ML-DFT-r2SCAN predicts that Rh2(WO4)3 in No. 148 has a specific heat cv at 298 K of 0.32 J/g·K.
ML-DFT-r2SCAN predicts that AlS(SH) in No. 160 has a predicted smallest valence-to-conduction band separation at the same k-point of 3.4 eV.